Sr3Ag3Sc [Cmcm] by ML-r2SCAN meta-GGA => absorption of a small sphere in water (400 to 700 nm) 41.7 μm²/μm³